Estimates, from a fitted model

Table. ML-estimated atomic volume [Å³].
LiSeO2, 13.35
Nd5CoW3O16, 12.62
GaNO3 (R-3c), 11.33
CaMgMn4Ge3, 17.18
CsMgTi2BeO6F, 13.46
Pr4Zr4TeS4O12, 17.01
EuZn12, 16.21
B2O10Sm3V, 11.94
CsNaFe0.9Co0.1TaO5, 15.20
Au2Ir, 15.81
Fe0.94Ga0.06H6C6S2N2Cl2, 13.36
LiHCN2, 11.32
HgH10Br4N2O (Pbam), 14.38
CuC6F5, 12.68
Nd2SrPtO6, 13.85
GdTiClO3, 15.16